Learned estimates of DFT results for real and hypothetical materials

Calculations on CaScO(NbO4) in Pmc2_1, orthorhombic with ML-r2SCAN+U yield an electron band mass of 1.86 m_e.

With ML-r2SCAN+U, we obtain for Ba3MnNp2O9 in P-3m1, trigonal an electron band mass of 15.7 m_e.

With ML-DFT-r2SCAN, we obtain for K2B2O4·H2O in C2/c, monoclinic an electron band mass of 0.56 m_e.

Calculations on KNa3Cr4Cl16 in I4/mmm with ML-r2SCAN+U yield an electron band mass of 3.3 m_e.

With ML-DFT-r2SCAN, we obtain for Cs4Zr3B6O17 in Cc, monoclinic an electron band mass of 2.06 m_e.

Calculations on CoScO3 in R-3, rhombohedral with ML-r2SCAN+U yield an electron band mass of 2.8 m_e.

Calculations on Ge5Te2S8 in I-4 with ML-r2SCAN, over all directions yield an electron band mass of 1.11 m_e.

Calculations on Ca3TiSn15TeO38 in P-1 with ML-HSE06 with spin-orbit coupling where it matters, over all directions yield an electron band mass of 0.36 m_e.